crystal, symmetry, system, method, result
"GaN/In0.0625Al0.25Ga0.6875N interface, coherently strained to (0001)-oriented ZnO", -, -, ML-HSE06+SOC, predicted E_g(In0.0625Al0.25Ga0.6875N) 3.3 eV
tetragonal lanthanum palladium tin antimonide LaPd2SnSb, P4/nmm, -, ML-r2SCAN meta-GGA, interband part of Im ε(ω) at a photon energy of 0.5 eV 47
monoclinic TeRuPbWO10, P2_1/c, -, ML-r2SCAN+rVV10, FM stabilisation energy against the most favourable competing order -25 meV per magnetic atom
hexagonal lanthanum gadolinium tin oxide La2Gd4SnO10, P6_3/mmc, absolute temperature 300 K, ML-r2SCAN meta-GGA, LTC along the c-axis 2.3 W m-1 K-1